Estimates, from a fitted model

Columns: ML-estimated indentation hardness [GPa]; ML-estimated thermal conductivity [W/mK]; ML-estimated melting point [K]; ML-estimated formation enthalpy [eV per atom]; ML-estimated mean atomic volume [Å³ per atom]
RbCu2TaTe2.2S1.8 = 2.31, 1.11, 1102, -0.72, 27.5
CPSi = 14.5, 37.3, 1561, -0.15, 14.73
AgGaS3Zn = 2.67, 1.19, 1314, -0.77, 20.9
Cu2YTaO6 = 8.2, 2.67, 1908, -2.43, 12.04
Zr5AlGa2 = 7.7, 6.5, 1818, -0.56, 20.2
ScRh3B0.6C0.4 [Pm-3m] = 8.6, 19.9, 1863, -0.71, 13.35
EuCu2Si1.41Ge0.59 = 5.1, 27.7, 1428, -0.50, 16.84
ErMn6Si6 = 12.1, 6.9, 1679, -0.43, 12.98
Ti0.6W0.4C [Fm-3m] = 34.9, 32.5, 3196, -0.69, 10.22
CCr2 = 15.3, 10.1, 1942, -0.16, 9.58
Co3Cr3Cu9La = 5.4, 10.0, 1180, 0.01, 13.48
CaO6RuW = 6.5, 3.89, 1535, -2.17, 12.46
Cu3Al2Si6O18 = 10.7, 4.57, 1623, -2.72, 12.04
Ir0.2Ta0.8B2 = 22.6, 25.3, 2623, -0.61, 9.11
Ta0.88Re0.12 = 4.50, 29.8, 2966, -0.12, 17.65
Fe2MoSi4 = 10.9, 9.4, 1765, -0.37, 12.52